Estimates for ideal, clean interfaces

estimated r2SCAN+rVV10 predicts that P42/mmc PtS(100) deposited on P-3m1 Nd2O2Se(0001) has an ideal work of separation (W_sep) of 1.23 J m-2. estimated r2SCAN+rVV10 predicts that Fm-3m TiN(100) deposited on P42/mnm TaO2(100) has an ideal work of separation (W_sep) of 1.63 J m-2. estimated r2SCAN+rVV10 predicts that R-3m B6O(10-11) on P-3m1 TiS2(0001) has an ideal work of separation (W_sep) of 1.46 J m-2. estimated r2SCAN+rVV10 gives P4/mbm KAlF4(001) on Fd-3m ZnAl2S4(100) an ideal work of separation (W_sep) of 0.22 J m-2. estimated r2SCAN+rVV10 gives I-42m V3S(100) deposited on P63/mmc Mo2GaC(0001) an ideal work of separation (W_sep) of 4.41 J m-2. estimated r2SCAN+rVV10 predicts that Pm-3m MgAu(111) on P6/mmm HfB2(0001) has an ideal work of separation (W_sep) of 3.47 J m-2. estimated r2SCAN+rVV10 predicts that Fm-3m ThSe(100) deposited on P63/mmc Ti(10-10) has an ideal work of separation (W_sep) of 2.37 J m-2. estimated r2SCAN+rVV10 gives Fm-3m Pt(111) on Pm-3m TbMg(100) an ideal work of separation (W_sep) of 4.74 J m-2. estimated r2SCAN+rVV10 predicts that Ni(111) on IrSi(011) (MnP structure) (remark: this method has passed no lab check, and failed one on pairs that react) has a separation work of 3.75 J m-2. estimated r2SCAN+rVV10 predicts that R-3m B6P(10-11) deposited on F-43m ZnTe(110) has an ideal work of separation (W_sep) of 1.4 J m-2. estimated r2SCAN+rVV10 predicts that P4/nmm BiOCl(001) deposited on I-42m Cu2CdSnS4(001) has an ideal work of separation (W_sep) of 0.38 J m-2. estimated r2SCAN+rVV10 gives Fm-3m K2Pt(111) on R-3m KLaO2(10-14) an ideal work of separation (W_sep) of 0.29 J m-2. estimated r2SCAN+rVV10 gives Im-3m Cs(100) deposited on Pm-3m YMg(100) an ideal work of separation (W_sep) of 0.48 J m-2. estimated r2SCAN+rVV10 predicts that I4/mmm La2O2Te(103) deposited on I4/m Ga2Te5(121) has an ideal work of separation (W_sep) of 0.71 J m-2. estimated r2SCAN+rVV10 predicts that P-3m1 TiSe2(0001) on P42/mnm RuO2(110) has an ideal work of separation (W_sep) of 0.39 J m-2. estimated r2SCAN+rVV10 predicts that I4/mmm Y2BiO2(001) deposited on Pnma GdScO3(001) (remark: this method failed a lab check: work of separation) has an ideal work of separation (W_sep) of 1.64 J m-2. estimated r2SCAN+rVV10 gives Cmcm BaPd(010) on P4/mbm Hf3Ge2(100) an ideal work of separation (W_sep) of 1.7 J m-2. estimated r2SCAN+rVV10 gives Pbam PbZrO3(001) on I-42d CdSnP2(100) an ideal work of separation (W_sep) of 0.67 J m-2. estimated r2SCAN+rVV10 gives P6/mmm TaB2(10-11) deposited on P63/mmc BN(0001) (remark: this method failed a lab check: work of separation) an ideal work of separation (W_sep) of 0.35 J m-2. estimated r2SCAN+rVV10 predicts that P63/mmc Sr(10-11) deposited on P63/mmc BaAgP(0001) (remark: this method failed a lab check: work of separation) has an ideal work of separation (W_sep) of 0.95 J m-2. estimated r2SCAN+rVV10 predicts that P-3m1 CaZn2P2(10-11) deposited on R-3m RbNdSe2(10-14) has an ideal work of separation (W_sep) of 0.51 J m-2. estimated r2SCAN+rVV10 gives Pna21 MgGeN2(010) deposited on Cm ScAl3N4(010) [wurtzite (11-20)] an ideal work of separation (W_sep) of 4.26 J m-2. estimated r2SCAN+rVV10 predicts that Fd-3m ZnGa2O4(110) deposited on Fm-3m Li2S(110) has an ideal work of separation (W_sep) of 1.37 J m-2. estimated r2SCAN+rVV10 predicts that Cmcm YSi(001) deposited on Fm-3m HfB12(100) has an ideal work of separation (W_sep) of 2.97 J m-2.